Estimates, from a fitted model

For each compound: ML-estimated formation enthalpy [eV/atom]; ML-estimated total thermal conductivity [W/(m K)]; ML-estimated bulk modulus [GPa]
NaYbCl4 (sodium ytterbium chloride) | -2.42, 1.21, 23.5
KVCO | -1.20, 5.2, 67
AgCeF4 (silver cerium fluoride) | -3.36, 1.43, 80
Se10Sb6Ge | -0.26, 0.73, 38.0
Rb3AgSe2 (rubidium silver selenide) | -1.07, 0.92, 17.0
Rb-Tl compound RbTl | -0.22, 0.74, 13.4
NdRh3S4 | -1.02, 5.5, 132
Ca3Ge3Bi2SeO14 | -2.10, 1.17, 75
Rb7Br3Se2 | -1.60, 0.97, 14.1
AlF2 | -3.18, 4.70, 33.3
Br2H8SO4 | -0.89, 0.91, 16.0
YbRh1.9Pd0.1Ge2 | -0.85, 18.5, 143
La2CuRuO6 | -2.47, 2.73, 152
Ca-Ce compound CaCe3 | -0.04, 9.8, 18.5
Na3SmH6 | -0.40, 2.63, 31.9
KIn(CO3)(OH)2 | -1.64, 1.66, 44.1
AuFeO3 (gold iron oxide) | -0.90, 7.1, 134
Y-Ga compound Y3Ga | -0.43, 5.6, 52
Ca9YFe3N10 (calcium yttrium iron nitride) | -1.01, 2.97, 91
Si0.99Ge0.01 | -0.07, 64, 95
Mn-Cu compound Mn3Cu4 | 0.00, 29.1, 107
Ag3CuSe2 (silver copper selenide) | -0.17, 0.284, 62
AlCo2Si (aluminum cobalt silicide) | -0.55, 37.9, 205
LuIn | -0.52, 29.0, 62
Al3CNCl10 | -1.36, 1.21, 10.8
K4Sr3Si2Mo2O13 | -2.69, 2.00, 72
Li4O7 | -1.08, 3.48, 43.5
CeBrN (space group P4/nmm, #129) | -2.06, 4.35, 44.3
Ce3InO0.8526Br0.0174 | -1.40, 6.4, 67
Mn2NiWO6 (manganese nickel tungsten oxide) | -1.99, 2.80, 150
TiBe2Te4 (space group R-3) | -0.61, 1.84, 32.5
Lu-Yb compound LuYb4 (space group P6_3/mmc, #194) | -0.06, 1.45, 19.7